Estimates from a network trained on simulations for real and hypothetical materials (not first-principles results).

With ML-r2SCAN meta-GGA, we obtain for SrSn(SO4)2 (P-3) a mass density of 3.74 g/cm³.
Calculations on Ti3Tc6B6PtRh5 (P4/mnc) with ML-r2SCAN meta-GGA yield a net magnetic moment μ of 0.000 μ_B/atom.